Machine-learning estimates, not calculations

compound, system, theory, result
4H-SiC, Sc-on-Si substitution with Be at a site normally held by C as its nearest neighbour, estimated HSE06, binding energy (positive if they attract) (Be_C(+1) + Sc_Si(0) → Be_C–Sc_Si(+1)) 1.8 eV
wurtzite AlN, nearest-neighbor pair of Mn replacing an Al atom and a Hf_Al substitution, ML-HSE06, neutral binding energy 3.4 eV
monoclinic Ga2O3, Se on O's site next to interstitial O, ML-predicted HSE06, equilibrium binding energy at the conduction band's bottom 0.43 eV